These calculated values have been blurred a little, so none is exact

Crystal	Space group	System	Theory	Remark	Result
wurtzite GaN	-	Li substituting for Ga immediately neighbouring a single Li atom replacing Ga	approximate HSE06	the host may rearrange around Li_Ga–Li_Ga(0); the host may rearrange around Li_Ga–Li_Ga(-1)	ε(0/-1) − E_V 1.85 eV
baddeleyite (ZrO2)	-	Ba in place of one Zr atom	approximate HSE06	the host may rearrange around Ba_Zr(0)	0/-2 charge-state transition energy above the VBM 1.78 eV
4H-SiC	P63mc	Ga on Si's site next to Sc on Si's site	approximate HSE06	-	0/-1 level relative to the VBM -0.17 eV
polar orthorhombic HfO2	-	C_O-C_O pair	approximate HSE06	C_O–C_O(+4) may not be converged; a level of C_O–C_O may be missing	transition level above valence band (+4/+2) 2.17 eV
α-Al2O3	R-3c	C on O's site next to Ca on Al's site	approximate HSE06	the host may rearrange around C_O–Ca_Al(+2)	ε(+2/+1) referenced to the valence band edge 1.93 eV
α-quartz SiO2	-	Al on Si's site	approximate HSE06	-	+1/0 thermodynamic level (from VBM) 0.27 eV
HfZrO4	Pc	La-on-Zr substitution and one Ta atom in place of a host Hf atom on neighbouring sites, an ordered alloy	approximate HSE06	some electrons of La_Zr–Ta_Hf(-4) may be the host's own	ε(-1/-4) above the valence band maximum 5.24 eV
hafnon (HfSiO4)	-	vacancy left by a missing Hf atom and an interstitial H atom side by side	approximate HSE06	the host may rearrange around v_Hf–H_i(+2); the host may rearrange around v_Hf–H_i(+1)	+2/+1 ionization level above the VBM 0.14 eV
wurtzite AlN	-	S on N's site next to Ti on Al's site	approximate HSE06	at or just beyond a band edge in HSE06	thermodynamic 0/-1 level above the valence band 5.43 eV
β-Ga2O3	-	substitutional carbon on the oxygen sublattice paired with a fluorine atom occupying an oxygen site	approximate HSE06	-	transition level above valence band (+1/-1) 3.7 eV